Estimates from a network trained on simulations for materials that may not exist (not calculations):

ML-r2SCAN with HSE06 band edges gives Al on the Si site (Al<sub>Si</sub>) in orthorhombic distrontium silicide (space group Pnma) (optimal growth conditions for forming the defect) (remark: further charges may be stable) an energy of formation for net charge -1 with the electron chemical potential at the VBM of 1.1 eV. ML-r2SCAN+rVV10 with HSE06 band edges gives a vacant Y site (Vac<sub>Y</sub>) in triclinic YPSe<sub>3</sub>S (space group P-1) (optimal growth conditions for forming the defect) (remark: further charges may be stable) an energy of formation for net charge 0 with the electron chemical potential at the VBM of 2.0 eV. ML-r2SCAN+rVV10 shifted to the HSE06 gap gives monoclinic C<sub>9</sub>H<sub>7</sub>ClN<sub>2</sub>Te<sub>2</sub> (space group P2<sub>1</sub>) a real part of the complex refractive index at 589 nm of 2.4. ML-HSE06 gives hexagonal KYbAs<sub>3</sub>Se<sub>9</sub> (space group P-6c2) an estimated band gap with SOC of 0.7 eV.